Machine-learning estimates for known or invented materials (not simulated directly):

With ML-r2SCAN, we obtain for ZrTa6Mo2 [P-3m1, no. 164] a reflectance at the dip of 47.5 %.
With ML-r2SCAN, we obtain for Hf8Co [R-3, no. 148] a saturation magnetic polarisation Js of 0.011 T.
With ML-r²SCAN + spin-orbit coupling, we obtain for Sb2Te3 [R-3m, no. 166] a valence-band spin splitting of 0.00 meV.
With ML-r²SCAN+rVV10, we obtain for ScNiAl [Cmcm, no. 63] a mass density of 4.68 g cm⁻³.
With ML-r²SCAN+U, we obtain for Zn2CoScO5 [Pna21] a net magnetization of 0.000 Bohr magnetons per atom.
Calculations on AgGaS2 [I-42d] with ML-r²SCAN+rVV10 yield a vibrational contribution to the free energy at 50 K of 35.3 meV atom⁻¹.
With ML-r2SCAN, we obtain for Mg3TiRh4 [R-3m, no. 166] a volume-specific absorption cross-section σ_abs/V of a small sphere in H₂O (400–700 nm) of 14.8 μm²/μm³.
With ML-r2SCAN, we obtain for Li2TeO4 [Pbcn] (at 300 K) a median vg (heat carriers) of 3.16 km s⁻¹.